Formula	Space group	Case	Theory	Remark	Formation energy (EF = Eg/2) [eV]
Li₂SrGeO₄	I4̄2m, No. 121	O vacancy (V_O), optimal growth conditions for forming the defect	ML-r2SCAN with HSE06 band edges	further charges may be stable	1.05